MgAg(110) on BaCdTi2O6(100) [I4mm] [perovskite (110)]; ML-r²SCAN+rVV10 (remark: this method failed a lab check); work of separation (WoS) 1.51 J m-2